Formula & Space group & System & Theory & Remark & Result \\
\hline
Sc$_{2}$Mo$_{3}$O$_{12}$ & Pbcn, no. 60 & Ti$_{\mathrm{Sc}}$ defect & ML-DD-RSH-CAM & further charges may be stable & transition level above valence band (0/-1) 6.4 eV \\
(1 0 $\bar{2}$) BaAuSnTe$_{3}$ surface & P2$_{1}$/m, no. 11 & - & ML-r2SCAN+rVV10 & - & surface energy 0.4 J/m² \\
Cu$_{2}$ZnO$_{3}$ & Pmmn, no. 59 & - & ML-HSE06 & - & predicted band gap 3.2 eV \\
TiAl on β-Ga2O3(-201) & - & - & ML-r2SCAN with HSE06 band edges & this method failed a lab check & electron barrier -0.4 eV \\